A fitted model's guesses for real and hypothetical materials (not calculations).

* AgCuSrSiSe4 (space group I-4), La on Sr's site: ML-DFT-HSE06 (remark: further charges may be stable) transition level ε(0/+) measured from the VBM 1.53 eV
* BeCdS2 (space group P-4m2), In_Cd center: ML-r2SCAN with HSE06 band edges (remark: further charges may be stable) transition level ε(0/+) measured from the VBM 2.82 eV
* Ge2SiSe6 (space group C2/c), Ge_Se center: ML-DFT-HSE06 (remark: further charges may be stable) transition level ε(0/+) measured from the VBM 0.74 eV
* NbSeCl3 (space group P2/c), O_Cl center: ML-r2SCAN+rVV10 with HSE06 band edges (remark: further charges may be stable) transition level ε(0/+) measured from the VBM 0.19 eV
* SbSiTe3 (space group R-3), F_Te center: ML-DFT-HSE06 (remark: further charges may be stable) transition level ε(0/+) measured from the VBM 0.58 eV
* GeSi3 (space group P-4m2), Fe on Ge's site: ML-r2SCAN with HSE06 band edges (remark: further charges may be stable) transition level ε(0/+) measured from the VBM 0.12 eV
* V2BaTeO8 (space group P21/c), H_i center: ML-DFT-HSE06 (remark: further charges may be stable) transition level ε(0/+) measured from the VBM 1.68 eV
* Dy2ZnS4 (space group Pnma), Zr on Dy's site: ML-DFT-HSE06 (remark: further charges may be stable; 4f levels left out) transition level ε(0/+) measured from the VBM 2.42 eV